formula; symmetry; method; remark; result
Lu12C4NO; C2/m; ML-r2SCAN+D4; -; G-modulus 53 GPa
monoclinic Mo3ReAsTe7; Pm; ML-r2SCANh; -; formation enthalpy -0.24 eV per atom
a-Ge8Sb27Te46S19; -; ML-r2SCAN+rVV10; a learned potential made the glass; mass density (ρ) 5.24 g/cm3
amorphous Sb oxynitride with 17% N; -; ML-r2SCAN meta-GGA; a learned potential made the glass; estimated energy gap including band tails 2.18 eV